Estimates, from a fitted model

Columns: ML-estimated heat of formation [eV atom⁻¹]; ML-estimated volume per atom [Å³ per atom]; ML-estimated elastic modulus E [GPa]
Ba1 Zn4 (P6$_{3}$/mmc): -0.22, 21.7, 63
Lu2 Mn2 Se7 (Fd-3m): -1.21, 23.5, 55
Br3 N1 Y2 (P-1): -2.15, 25.9, 41.7
Ce3 O8 Ti1: -3.65, 12.98, 201
Ba2SiH2S5: -1.42, 23.2, 38.4
Ba1 Be1 O5 Pr2: -3.42, 13.80, 165
N1 Na1 O1 Te1: -0.59, 19.82, 29.2
Ta15LaB13: -0.70, 12.40, 447
Ca1 Si4: -0.22, 20.0, 112
Zr$_{0.5}$Y$_{0.5}$O$_{1.893}$: -3.83, 12.93, 231
Ce5 Pt4: -1.07, 25.1, 60
Bi1 Dy3: -0.61, 29.2, 73